## Y2(SO4)3 (Pbcn), (001) surface
ML-r2SCAN results
IP: 7.8 eV

## CuPSe(10-1) slab (P2/m, #10)
ML-r2SCAN results
work function Φ: 5.3 eV

## MgY on ZnTe(110)
ML-r2SCAN results
interface energy: -1.3 J/m^2

## Cd0.625Zn0.375Se/InP0.3125As0.6875 on InP(001)
ML-HSE06 with spin–orbit coupling results
remark: this method failed a lab check
band offset CBM(InAs0.6875P0.3125) − CBM(Zn0.375Cd0.625Se): -0.2 eV